Values estimated by a neural network for materials that may not exist

When an oxygen interstitial in Na6W6O25Se2 (space group C2) is calculated with ML-DD-RSH-CAM (remark: further charges may be stable), the charge-state transition level (+/0) referenced to the VBM is 2.49 eV. We ran ML-r²SCAN+U on CoW3P6O24 (space group P1) and found that its electron effective mass is 4.5 m0. When the Al0.5625Ga0.4375As0.9375P0.0625/Mg0.1875Zn0.8125Se interface, (001) orientation, at the in-plane lattice constant of GaAs is calculated with ML-HSE06 + spin-orbit coupling (remark: this method failed a lab check), the E_c(second layer) - E_c(first layer) is -0.31 eV. We ran ML-r2SCAN on a dilute W solute in Al (space group P63/mmc) and found that its solution energy relative to the elemental solute is 0.09 eV. When cubic KBr(100) on cubic CaF2(111) is calculated with ML-r²SCAN+rVV10 with HSE06 band edges, the E_v(film) - E_v(substrate) is 2.81 eV. We ran ML-r²SCAN with HSE06 band edges on Ge on Zn's site in Na2ZnGeSe4 (space group I-42m) (in the growth that favours it most) (remark: further charges may be stable) and found that its ΔH_f (E_F = E_VBM + E_g/2) is 0.54 eV. We ran ML-r2SCAN on ZnNa2GeO4 (space group P21/c) and found that its electron effective mass is 0.39 m0. We ran ML-r2SCAN on TmSb (space group Pmma) and found that its elastic shear modulus is 37.2 GPa. We ran ML-r2SCAN on InCo2Nd (space group Pmma) and found that its formation enthalpy is -0.24 eV/atom. When SrBeSbF (space group P4/nmm) is calculated with ML-r2SCAN, the estimated band gap is 0.84 eV. When V3Nb21Mg7S46 (space group P6322) is calculated with ML-r2SCAN, the formation enthalpy is -1.40 eV/atom. When BeSrBaAsN (space group Pnma) is calculated with ML-r²SCAN and r²SCAN+rVV10, the electronic dielectric constant is 6.67. We ran ML-r2SCAN on the (010) surface of K2CsCo(CN)6 (space group P21/c) (from the bulk band edges) and found that its E_vac − E_VBM is 7.91 eV. When LaBa2F7 (031) (space group Immm) is calculated with ML-r2SCAN, the E_vac − E_VBM is 7.87 eV. When the β-Al0.25In0.25Ga1.5O3/β-AlGaO3 interface, (001) orientation, at the in-plane lattice constant of β-Al0.25Ga1.75O3 is calculated with an ML model of a dielectric-dependent hybrid + spin-orbit coupling (remark: this method failed a lab check), the E_v(first layer) - E_v(second layer) is 0.13 eV. We ran ML-HSE06 on Rb3MnSe4 (space group I-43m) and found that its estimated band gap is 0.75 eV.